glassy (Ta$_2$O$_5$)$_{0.673}$(Bi$_2$O$_3$)$_{0.145}$(TiO$_2$)$_{0.182}$; ML-r²SCAN with HSE06's shift (remark: a learned potential made the glass; this method failed a lab check); estimated Tauc gap: 4.33 eV
glassy Zr$_{0.88}$Y$_{0.12}$O$_{1.052}$N$_{0.592}$; ML-r²SCAN with HSE06's shift (remark: a learned potential made the glass; this method failed a lab check); estimated Tauc gap: 3.25 eV
amorphous Si39B36Sc25 oxide; ML-r²SCAN with HSE06's shift (remark: a learned potential made the glass; this method failed a lab check); estimated Tauc gap: 6.24 eV
amorphous Co67Sr15Hf12Sc6 oxide; ML-r²SCAN with HSE06's shift (remark: a learned potential made the glass; this method failed a lab check); estimated Tauc gap: 3.93 eV
glassy Si$_{0.65}$B$_{0.35}$O$_{0.275}$N$_{1.034}$; ML-r²SCAN with HSE06's shift (remark: a learned potential made the glass; this method failed a lab check); estimated Tauc gap: 4.50 eV
glassy Sn$_6$Ge$_6$Sb$_{19}$Se$_{69}$; ML-r²SCAN with HSE06's shift (remark: a learned potential made the glass; this method failed a lab check); estimated Tauc gap: 1.32 eV
glassy Al$_{30}$Te$_{21}$Se$_{36}$S$_{13}$; ML-r²SCAN with HSE06's shift (remark: a learned potential made the glass; this method failed a lab check); estimated Tauc gap: 1.34 eV
amorphous Al33Ga30Nb21Ta16 oxide; ML-r²SCAN with HSE06's shift (remark: a learned potential made the glass; this method failed a lab check); estimated Tauc gap: 4.52 eV
glassy (HfO$_2$)$_{0.58}$(SrO)$_{0.25}$(TeO$_2$)$_{0.17}$; ML-r²SCAN with HSE06's shift (remark: a learned potential made the glass; this method failed a lab check); estimated Tauc gap: 4.32 eV
amorphous Al70Hf13Si9La8 oxynitride with 64% N; ML-r²SCAN with HSE06's shift (remark: a learned potential made the glass; this method failed a lab check); estimated Tauc gap: 4.04 eV
glassy (SiO$_2$)$_{0.451}$(P$_2$O$_5$)$_{0.22}$(TiO$_2$)$_{0.329}$; ML-r²SCAN with HSE06's shift (remark: a learned potential made the glass; this method failed a lab check); estimated Tauc gap: 4.42 eV
glassy B$_{28}$Te$_{35}$Se$_{37}$; ML-r²SCAN with HSE06's shift (remark: a learned potential made the glass; this method failed a lab check); estimated Tauc gap: 1.27 eV